Machine-learning estimates, not calculations

ML-r²SCAN+rVV10 run on cubic Rb2Se(110)/orthorhombic perovskite NdRhO3(001) interface finished: work of separation = 1.12 J m-2
ML-r²SCAN+rVV10 run on cubic Rb2S(111)/cubic RbF(100) interface finished: work of separation = 0.19 J m-2
ML-r²SCAN+rVV10 run on Aem2 Ta3S2(010) on Pm-3m YAg(100) finished: work of separation = 2.36 J m-2
ML-r²SCAN+rVV10 run on Au(111)/β-silicon nitride-structured Si3N4(10−10) stack (remark: this method failed its lab check) finished: work of separation = 1.37 J m-2
ML-r²SCAN+rVV10 run on orthorhombic IrSi(010)/orthorhombic MoO3(100) interface (remark: this method failed a lab check: work of separation) finished: work of separation = 1.47 J m-2
ML-r²SCAN+rVV10 run on Os(0001)/LaGaO3(100) stack (remark: this method failed a lab check: a work of adhesion's change between two substrates) finished: work of separation = 1.6 J m-2
ML-r²SCAN+rVV10 run on orthorhombic PtGeSe(010)/cubic SnF3(110) interface finished: work of separation = 0.31 J m-2
ML-r²SCAN+rVV10 run on tetragonal Ta2Ni(110)/orthorhombic CrSBr(001) interface (remark: this method failed a lab check: work of separation) finished: work of separation = 0.82 J m-2
ML-r²SCAN+rVV10 run on orthorhombic CaTiO3(001)/cubic Rb2Se(110) interface finished: work of separation = 0.79 J m-2
ML-r²SCAN+rVV10 run on cubic Nb3Pt(110)/tetragonal Nb5Se4(110) interface finished: work of separation = 2.87 J m-2
ML-r²SCAN+rVV10 run on P-62m Pd2Si(0001) on P63/mmc La(0001) finished: work of separation = 3.19 J m-2
ML-r²SCAN+rVV10 run on Pm-3m HoRh(111) on R-3m Sr2NI(0001) (remark: this method failed a lab check: work of separation) finished: work of separation = 0.75 J m-2
ML-r²SCAN+rVV10 run on TiSi2(010) (Cmcm)/orthorhombic ZnSiN2(010) interface (remark: this method failed a lab check: work of separation) finished: work of separation = 3.2 J m-2
ML-r²SCAN+rVV10 run on orthorhombic perovskite BaTiO3(010)/cubic GaP(110) interface finished: work of separation = 1.28 J m-2
ML-r²SCAN+rVV10 run on cubic ScAl3(111)/Cu3Au-type NbIr3(111) interface finished: work of separation = 4.99 J m-2
ML-r²SCAN+rVV10 run on orthorhombic Na2PtO2(001)/tetragonal TeO2(101) interface finished: work of separation = 0.98 J m-2
ML-r²SCAN+rVV10 run on C49 ZrSi2(001)/cubic Y2Ti2O7(100) interface (remark: this method failed a lab check: work of separation) finished: work of separation = 1.16 J m-2
ML-r²SCAN+rVV10 run on tetragonal Nb5Ge3(110)/hexagonal TaS2(0001) interface finished: work of separation = 2.05 J m-2
ML-r²SCAN+rVV10 run on I4/mcm CoSn2(101) on Pmmn Cu3Al(001) finished: work of separation = 2.05 J m-2
ML-r²SCAN+rVV10 run on P4/mmm TaRu(101) on R-3m Bi(0001) finished: work of separation = 1.82 J m-2
ML-r²SCAN+rVV10 run on tetragonal Mo3B2(201)/monoclinic Ir4Si5(001) interface finished: work of separation = 3.62 J m-2
ML-r²SCAN+rVV10 run on cubic ScAl3(111)/full-Heusler Co2FeAl(110) interface finished: work of separation = 3.45 J m-2
ML-r²SCAN+rVV10 run on monoclinic AlGa3N4(010) [wurtzite (11-20)]/orthorhombic MgGeN2(010) interface finished: work of separation = 4.2 J m-2
ML-r²SCAN+rVV10 run on TiSi2(001) (Fddd)/monoclinic Te2O5(001) interface (remark: this method failed a lab check: work of separation) finished: work of separation = 2.03 J m-2